Surrogate-model predictions

Ta2N(10-10)/Pt3Si(11-1)
functional: estimated r2SCAN+rVV10
ideal work of separation: 4.08 J/m²

FeRh(111)/LaCu2(10-11)
functional: estimated r2SCAN+rVV10
ideal work of separation: 2.98 J/m²

TmIn3(110)/AuSn(10-11)
functional: estimated r2SCAN+rVV10
ideal work of separation: 2.07 J/m²

Ta2N(10-10)/BaMg2Sb2(0001)
functional: estimated r2SCAN+rVV10
remark: this method failed a lab check: work of separation
ideal work of separation: 1.97 J/m²

Ag3AsS3(11-20)/TiO2(110) [P42/mnm]
functional: estimated r2SCAN+rVV10
ideal work of separation: 0.58 J/m²

Nb6C5(021)/Nb5B6(010)
functional: estimated r2SCAN+rVV10
ideal work of separation: 3.76 J/m²

P6/mmm NbAu2(11-20) on P-3m1 Ta2C(10-10)
functional: estimated r2SCAN+rVV10
ideal work of separation: 4.85 J/m²

MgF2(100)/SnO2(100)
functional: estimated r2SCAN+rVV10
ideal work of separation: 0.75 J/m²

YSi(001)/TaNi3(010)
functional: estimated r2SCAN+rVV10
ideal work of separation: 3.59 J/m²

ZrAl3(001)/CuAl(10-1)
functional: estimated r2SCAN+rVV10
ideal work of separation: 2.66 J/m²

Fm-3m HfB12(110) on R32 Ni3Se2(01-12)
functional: estimated r2SCAN+rVV10
ideal work of separation: 2.27 J/m²

Th(100)/WC(11-20)
functional: estimated r2SCAN+rVV10
ideal work of separation: 3.79 J/m²